Estimates for ideal, clean interfaces

Crystal & Functional & Work of separation [J/m²] \\
\hline
orthorhombic V$_{6}$Si$_{5}$(110)/CsCl-type SmRh(111) stack & estimated r2SCAN+rVV10 & 3.69 \\
rhombohedral Sb$_{2}$TeSe$_{2}$(0001)/cubic CdS(111)A stack & estimated r2SCAN+rVV10 & 0.28 \\
P-3m1 SnSe2(0001) on R3m GeTe(11-20) & estimated r2SCAN+rVV10 & 0.32 \\
P42/mnm CoGa3(001) on Pm-3m HoMg(100) & estimated r2SCAN+rVV10 & 3.17 \\